| formula | space group | theory | electronic dielectric permittivity εel (r2SCAN meta-GGA) |
|---|---|---|---|
| HfAg3NaTe4 | P-43m, No. 215 | ML-r2SCAN | 5.7 |
| Rb2AcTbTe4 | R-3m | ML-r2SCAN | 5.5 |